Machine-learning estimates, not calculations

surrogate r2SCAN+rVV10 predicts that tetragonal NbGa3(001) deposited on cubic Ba3SnO(100) has a work of separation of 1.69 J/m².
surrogate r2SCAN+rVV10 predicts that tetragonal Sn(101) deposited on cubic PrMg(110) has a work of separation of 1.92 J/m².
surrogate r2SCAN+rVV10 predicts that P63/mmc Ti2AlN(0001) on P63/mmc Ru2B3(10-11) has a work of separation of 5.89 J/m².
surrogate r2SCAN+rVV10 gives hexagonal Ru(0001) deposited on hexagonal V2AlC(0001) a work of separation of 6.09 J/m².
surrogate r2SCAN+rVV10 predicts that P-421c Pd4Se(100) on Fd-3m Si(110) (remark: this method failed a lab check: work of separation) has a work of separation of 4.01 J/m².
surrogate r2SCAN+rVV10 predicts that tetragonal La2BiO2(103) deposited on hexagonal TaB2(0001) has a work of separation of 2.12 J/m².
surrogate r2SCAN+rVV10 predicts that trigonal Ag2F(01-11) deposited on cubic NaBr(100) (remark: this method failed a lab check: work of separation) has a work of separation of 0.49 J/m².
surrogate r2SCAN+rVV10 gives Pm-3m ZrIr3(100) on Fd-3m MgAl2O4(100) (remark: this method failed a lab check: work of separation) a work of separation of 2.62 J/m².
surrogate r2SCAN+rVV10 gives P63/mmc Nb2AlC(0001) on R-3m MoB2(10-14) a work of separation of 5.07 J/m².
surrogate r2SCAN+rVV10 gives tetragonal In(110) deposited on tetragonal Hf2Ge(101) a work of separation of 2.14 J/m².
surrogate r2SCAN+rVV10 predicts that orthorhombic MoP2(010) deposited on orthorhombic KAuO2(011) (remark: this method failed a lab check: work of separation) has a work of separation of 0.64 J/m².
surrogate r2SCAN+rVV10 gives orthorhombic ZrSi2(001) deposited on tetragonal Ta2Se(001) a work of separation of 0.53 J/m².
surrogate r2SCAN+rVV10 gives hexagonal Cr2AlC(0001) deposited on orthorhombic InGaN2(010) [wurtzite (10-10)] (remark: this method failed a lab check: work of separation) a work of separation of 3.15 J/m².
surrogate r2SCAN+rVV10 gives orthorhombic SiSe2(010) deposited on orthorhombic BiInO3(110) a work of separation of 0.28 J/m².
surrogate r2SCAN+rVV10 gives cubic SrCl2(111) deposited on trigonal SrMg2Sb2(0001) a work of separation of 0.58 J/m².
surrogate r2SCAN+rVV10 predicts that cubic Ag(111) deposited on monoclinic TiO(001) has a work of separation of 1.79 J/m².
surrogate r2SCAN+rVV10 gives cubic PdCu3(110) deposited on cubic Cs2PtCl6(110) (remark: this method failed a lab check: work of separation) a work of separation of 0.64 J/m².
surrogate r2SCAN+rVV10 predicts that cubic Cu3VS4(110) deposited on orthorhombic YF3(010) has a work of separation of 0.46 J/m².
surrogate r2SCAN+rVV10 predicts that P63/mmc Ti3AlC2(0001) on P6/mmm HfB2(0001) has a work of separation of 7.8 J/m².
surrogate r2SCAN+rVV10 gives the Pd(111)–LaInO3(001) interface (remark: this method failed a lab check: a work of adhesion's change between two substrates) a work of separation of 1.68 J/m².
surrogate r2SCAN+rVV10 gives monoclinic NbSe3(001) deposited on monoclinic CoGe(100) a work of separation of 1.1 J/m².
surrogate r2SCAN+rVV10 predicts that Fm-3m ScB12(111) on R-3m La2GeI2(0001) (remark: this method failed a lab check: work of separation) has a work of separation of 0.32 J/m².
surrogate r2SCAN+rVV10 predicts that Pm-3m MgAu(100) on P63/mmc Pt2Si3(0001) has a work of separation of 2.51 J/m².
surrogate r2SCAN+rVV10 gives trigonal NiTe2(0001) deposited on orthorhombic Cu3Al(100) a work of separation of 1.31 J/m².
surrogate r2SCAN+rVV10 gives orthorhombic Ir3Si4(100) deposited on cubic LiF(100) (remark: this method failed a lab check: work of separation) a work of separation of 0.35 J/m².
surrogate r2SCAN+rVV10 predicts that the Al3Sc(111)–PbO(001) interface (remark: this method failed a lab check: a work of adhesion's change between two substrates) has a work of separation of 0.52 J/m².
surrogate r2SCAN+rVV10 gives tetragonal ThCl4(101) deposited on cubic CaO(100) a work of separation of 0.31 J/m².
surrogate r2SCAN+rVV10 gives the Al3Sc(111)–ZnO(11−20) interface (remark: this method failed a lab check: a work of adhesion's change between two substrates) a work of separation of 1.97 J/m².
surrogate r2SCAN+rVV10 gives tetragonal SnF4(001) deposited on orthorhombic Sr3As4(110) a work of separation of 1.1 J/m².
surrogate r2SCAN+rVV10 gives Pnma CoB(110) on Im-3m Na(100) a work of separation of 1.82 J/m².
surrogate r2SCAN+rVV10 gives hexagonal Mg(0001) deposited on orthorhombic YGe(111) a work of separation of 1.3 J/m².
surrogate r2SCAN+rVV10 gives R3m InSe(0001) on C2/c ZnSiO3(100) a work of separation of 0.43 J/m².